Machine-learning estimates for real and hypothetical materials (not simulated directly):

[ML-r²SCAN+rVV10] Au2SnS2 (space group C2/m), V_S⁰ center, S-rich regime: energy of formation = 1.64 eV
[ML-r²SCAN] H25C17N4O7 (space group Cm), V_C⁰ center, C-rich regime: energy of formation = -0.02 eV
[ML-r²SCAN] Pt6Zn5Ge (space group Immm), V_Zn⁰ center, Zn-rich regime: energy of formation = 1.06 eV
[ML-r²SCAN] CsAlO2 (space group Fd-3m), V_Al⁰ center, Al-rich regime: energy of formation = 12.73 eV
[ML-r²SCAN] ScWAs3 (space group P1), V_W⁰ center, W-rich regime: energy of formation = 1.83 eV
[ML-r²SCAN] TeAs2Pd9 (space group R-3m), neutral Pd vacancy, Pd-rich: energy of formation = 0.42 eV
[ML-r²SCAN] Ba8In3ZrTa4O24 (space group Pm-3m), V_O⁰ center, O-rich regime: energy of formation = 5.01 eV
[ML-r²SCAN] LaRb3Ru4O12 (space group Im-3), V_O⁰ center, O-rich regime: energy of formation = 3.20 eV
[ML-r²SCAN] ZnZrNb2O8 (space group P2/c), V_O⁰ center, O-rich regime: energy of formation = 5.56 eV
[ML-r²SCAN] La2ZrS5 (space group Pnma), neutral La vacancy, La-rich: energy of formation = 8.31 eV
[ML-r²SCAN] SrCa3Zr4N8 (space group R-3m), V_N⁰ center, N-rich regime: energy of formation = 2.62 eV
[ML-r²SCAN] AgFeS2 (space group R-3m), V_S⁰ center, S-rich regime: energy of formation = 1.76 eV
[ML-r²SCAN] CeAlGe2 (space group Cmcm), V_Al⁰ center, Al-rich regime: energy of formation = 0.74 eV
[ML-r²SCAN] InAsO4 (space group P2/c), V_In⁰ center, In-rich regime: energy of formation = 9.38 eV
[ML-r²SCAN] V4FeIr5 (space group P4/mmm), Vac_V⁰ center, V-rich regime: energy of formation = 2.62 eV
[ML-r²SCAN] Ca2AuMg3 (space group Fmmm), V_Au⁰ center, Au-rich regime: energy of formation = 2.13 eV